Estimates for ideal, clean interfaces

crystal  functional  remark  work per unit area to separate the interface into two free surfaces [J/m^2]
Cu(100) on a Zr(10-10) substrate  ML-predicted r2SCAN+rVV10  -  3.56
Pm-3m LaMg(110) on C2/m Ni3Sn4(20-1)  ML-predicted r2SCAN+rVV10  -  2.34
C2/m Pt3Si(110) on P-3m1 Ag2F(01-11)  ML-predicted r2SCAN+rVV10  -  1.97
Ni<sub>3</sub>S<sub>2</sub>(10-11) on a NbAs(103) substrate  ML-predicted r2SCAN+rVV10  -  1.29
FePt(001) on an InTe(111) substrate  ML-predicted r2SCAN+rVV10  -  2.38
Bi<sub>2</sub>Ru<sub>2</sub>O<sub>7</sub>(110) on a Cs<sub>2</sub>PbCl<sub>6</sub>(110) substrate  ML-predicted r2SCAN+rVV10  this method failed a lab check: work of separation  0.97
PrCd(110) on a NaF(100) substrate  ML-predicted r2SCAN+rVV10  this method failed a lab check: work of separation  0.43
Sr<sub>2</sub>Ru<sub>3</sub>O<sub>10</sub>(10-1) on a BaO<sub>2</sub>(001) substrate  ML-predicted r2SCAN+rVV10  this method failed a lab check: work of separation  0.66